Machine-learning estimates, not calculations

Within ML-predicted r2SCAN+rVV10, AgAlTe₂ (101) (I4̄2d) deposited on MgMoN₂ (0001) (P6₃/mmc) is found to have an ideal work of separation of 1.3 J/m².
Within ML-predicted r2SCAN+rVV10, NiAl (110) on a Ti-terminated Ti₃SiC₂ (0001) substrate (remark: this method has passed no lab check, and failed one on pairs that react) is found to have an ideal work of separation of 4.1 J/m².
Within ML-predicted r2SCAN+rVV10, Pt (110) (Fm3̄m) deposited on K₂PdCl₆ (111) (Fm3̄m) (remark: this method failed a lab check: work of separation) is found to have an ideal work of separation of 1.3 J/m².
Fm-3m VN(100) on C2 Ni5Ge3(100) was studied in ML-predicted r2SCAN+rVV10, where its ideal work of separation equals 2.5 J/m².